- Au$_2$GeF$_4$ (I-42m): ML-HSE06 hybrid DFT estimated band gap 0.23 eV